Estimated by a model fitted to DFT

According to ML-predicted r2SCAN+rVV10, Ccce AuSn4(001) on Ibam SiSe2(100) (remark: this method failed a lab check: work of separation) has a work of separation of 0.2 J/m².